Rough figures, taken from calculations and perturbed at random.

For a nearest-neighbor In_Sn–Nb_Sn pair in cassiterite (tin(IV) oxide), the (1+/0) level relative to the valence band maximum expected from approximate HSE is -0.28 eV.
The approximate PBE0 prediction for the (2+/1+) level relative to the valence band maximum of Si on Al's site next to interstitial O in α-Al2O3 (R-3c) is 0.8 eV.
We consider a nearest-neighbor N_S–V_W pair in 2H-tungsten(IV) sulfide (#194) (remark: N_S–v_W(-3) may not be converged), for which the approximate HSE (2-/3-) level relative to the valence band maximum is about 1.42 eV.
In the case of a nearest-neighbor Mg_Ti–V_O pair in rutile (titanium(IV) oxide) (remark: sensitive to the host's soft mode), the (0/1-) level relative to the valence band maximum from approximate HSE is 3.03 eV.
For a nearest-neighbor Nb_Zr–V_O pair in monoclinic zirconium oxide (#14), approximate PBE0 gives the (1-/2-) level relative to the valence band maximum as 5.1 eV.
This section concerns a nearest-neighbor Au_Si–Cr_i pair in elemental silicon, whose (1+/0) level relative to the valence band maximum in approximate HSE is 0.2 eV.
The (1-/3-) level relative to the valence band maximum for Al on Zr's site next to Sr on Zr's site in monoclinic ZrO2 (P21/c) (remark: the host may rearrange around Al_Zr–Sr_Zr(-1)), according to approximate r²SCAN, is 1.4 eV.
Modelling a nearest-neighbor N_O–Zn_Sn pair in rutile tin(IV) oxide (#136) with approximate r²SCAN, one finds that the (3+/2+) level relative to the valence band maximum is 1.14 eV.
In the approximate r²SCAN description of C on O's site next to Ti on Al's site in α-Al2O3 (R-3c) (remark: C_O–Ti_Al(+4) may not be converged), the (4+/3+) level relative to the valence band maximum is about 0.26 eV.
Evaluating the (1+/1-) level relative to the valence band maximum for C on O's site next to F on O's site in HfZrO4 (Pc, an ordered alloy) with approximate PBE0 gives 3.23 eV.
System: a nearest-neighbor Al_Si–B_Si pair in hafnon (hafnium(IV) silicate) (remark: Al_Si–B_Si can rearrange into a lower defect); functional: approximate HSE; (1-/2-) level relative to the valence band maximum: 2.0 eV.
